Output of a DFT surrogate (not calculations):

[ML-r2SCAN+rVV10 with HSE06 band edges] cubic InSb(111)A with an orthorhombic ScAlN2(100) [wurtzite (11-20)] overlayer: valence band discontinuity ΔE_v (positive if higher in the film) = -1.85 eV
[ML-r2SCAN+rVV10 with HSE06 band edges] hexagonal MoSe2(0001) with a monoclinic NdSe2(10-2) overlayer (remark: 4f levels left out): valence band discontinuity ΔE_v (positive if higher in the film) = 0.43 eV
[ML-r2SCAN+rVV10 with HSE06 band edges] hexagonal ZnS(0001)A [4H polytype] with an orthorhombic LaGaO3(110) overlayer: valence band discontinuity ΔE_v (positive if higher in the film) = -1.45 eV
[ML-r2SCAN+rVV10 with HSE06 band edges] monoclinic Ta2O5(100) with a rhombohedral InGaZnO4(11-20) overlayer: valence band discontinuity ΔE_v (positive if higher in the film) = 0.54 eV
[ML-r2SCAN+rVV10 with HSE06 band edges] tetragonal KAlF4(001) with a tetragonal CaHI(001) overlayer: valence band discontinuity ΔE_v (positive if higher in the film) = 1.46 eV
[ML-r2SCAN+rVV10 with HSE06 band edges] P-3m1 Sm2O2S(0001) on P63mc BeO(10-10), fit 2 (remark: 4f levels left out): valence band discontinuity ΔE_v (positive if higher in the film) = 1.50 eV
[ML-r2SCAN+rVV10 with HSE06 band edges] orthorhombic BaTiO3(100) with a tetragonal AgInS2(101) overlayer: valence band discontinuity ΔE_v (positive if higher in the film) = 2.21 eV
[ML-r2SCAN+rVV10 with HSE06 band edges] monoclinic HfZrO4(001) [ferroelectric hafnia (100)] with a tetragonal MgF2(100) overlayer: valence band discontinuity ΔE_v (positive if higher in the film) = -2.72 eV
[ML-r2SCAN+rVV10 with HSE06 band edges] cubic MgAl2O4(100) with a monoclinic As2Te3(001) overlayer: valence band discontinuity ΔE_v (positive if higher in the film) = 3.78 eV
[ML-r2SCAN+rVV10 with HSE06 band edges] β-K2SO4(010) with an orthorhombic Sb2S3(100) overlayer: valence band discontinuity ΔE_v (positive if higher in the film) = 2.27 eV
[ML-r2SCAN+rVV10 with HSE06 band edges] P4/nmm PrOCl(001) on Pmn21 Cu2HgSiSe4(010) (remark: 4f levels left out): valence band discontinuity ΔE_v (positive if higher in the film) = -2.18 eV
[ML-r2SCAN+rVV10 with HSE06 band edges] Fm-3m NaH(100) on Pmn21 Cu2HgSiS4(110): valence band discontinuity ΔE_v (positive if higher in the film) = -0.71 eV
[ML-r2SCAN+rVV10 with HSE06 band edges] rhombohedral Ba3As2O8(01-12) with a rhombohedral GeSb2Te4(0001) overlayer: valence band discontinuity ΔE_v (positive if higher in the film) = 2.89 eV
[ML-r2SCAN+rVV10 with HSE06 band edges] Fm-3m BaSe(100) on Fm-3m Rb2Se(110): valence band discontinuity ΔE_v (positive if higher in the film) = -0.15 eV
[ML-r2SCAN+rVV10 with HSE06 band edges] cubic PbTiO3(100) with a brownmillerite Ba2In2O5(100) overlayer: valence band discontinuity ΔE_v (positive if higher in the film) = 1.15 eV
[ML-r2SCAN+rVV10 with HSE06 band edges] orthorhombic Sr3As4(010) with a cubic NaCl(110) overlayer, coincidence cell 2: valence band discontinuity ΔE_v (positive if higher in the film) = -4.32 eV
[ML-r2SCAN+rVV10 with HSE06 band edges] monoclinic TaON(11-1) with a rhombohedral GeTe(11-20) overlayer: valence band discontinuity ΔE_v (positive if higher in the film) = 2.66 eV
[ML-r2SCAN+rVV10 with HSE06 band edges] P-4m2 AlInAs2(001) [zincblende (100)] on P6222 CrSi2(10-10): valence band discontinuity ΔE_v (positive if higher in the film) = -0.43 eV
[ML-r2SCAN+rVV10 with HSE06 band edges] cubic CdS(110) with a PbFCl-type BaHCl(001) overlayer, coincidence cell 2: valence band discontinuity ΔE_v (positive if higher in the film) = -0.23 eV
[ML-r2SCAN+rVV10 with HSE06 band edges] zinc-blende AlSb(111)B with a pyrochlore La2Zr2O7(110) overlayer: valence band discontinuity ΔE_v (positive if higher in the film) = -3.38 eV
[ML-r2SCAN+rVV10 with HSE06 band edges] tetragonal CuGaS2(110) with a cubic HfO2(110) overlayer: valence band discontinuity ΔE_v (positive if higher in the film) = -2.63 eV
[ML-r2SCAN+rVV10 with HSE06 band edges] rhombohedral Bi2Te3(0001) with a tetragonal LaOF(101) overlayer: valence band discontinuity ΔE_v (positive if higher in the film) = -1.51 eV
[ML-r2SCAN+rVV10 with HSE06 band edges] TiO2(100) [P42/mnm] with a cubic ScPtSb(110) overlayer: valence band discontinuity ΔE_v (positive if higher in the film) = 3.19 eV
[ML-r2SCAN+rVV10 with HSE06 band edges] cubic GaAs(110) with a tetragonal ZnGa2Te4(001) overlayer: valence band discontinuity ΔE_v (positive if higher in the film) = -0.27 eV
[ML-r2SCAN+rVV10 with HSE06 band edges] orthorhombic FeSe2(001) with an orthorhombic CaB2O4(001) overlayer, coincidence cell 3: valence band discontinuity ΔE_v (positive if higher in the film) = -2.91 eV
[ML-r2SCAN+rVV10 with HSE06 band edges] cubic BaSnO3(110) with a spinel MgSc2S4(100) overlayer, coincidence cell 2: valence band discontinuity ΔE_v (positive if higher in the film) = 1.78 eV
[ML-r2SCAN+rVV10 with HSE06 band edges] grossite CaAl4O7(100) with a hexagonal Al5C3N(0001) overlayer: valence band discontinuity ΔE_v (positive if higher in the film) = 2.93 eV
[ML-r2SCAN+rVV10 with HSE06 band edges] trigonal BiPO4(10-10) with an orthorhombic Ca3SiO(001) overlayer: valence band discontinuity ΔE_v (positive if higher in the film) = 3.78 eV
[ML-r2SCAN+rVV10 with HSE06 band edges] cuprite Cu2O(110) with a monoclinic Te2O5(001) overlayer: valence band discontinuity ΔE_v (positive if higher in the film) = -2.23 eV
[ML-r2SCAN+rVV10 with HSE06 band edges] Ia-3 Y2O3(110) on P-43m Cu3VS4(100): valence band discontinuity ΔE_v (positive if higher in the film) = -1.23 eV
[ML-r2SCAN+rVV10 with HSE06 band edges] orthorhombic LaYO3(001) with a cubic NaBr(110) overlayer, coincidence cell 2: valence band discontinuity ΔE_v (positive if higher in the film) = -1.18 eV
[ML-r2SCAN+rVV10 with HSE06 band edges] cubic CoAl2O4(111) with a tetragonal CdGeAs2(110) overlayer: valence band discontinuity ΔE_v (positive if higher in the film) = 1.65 eV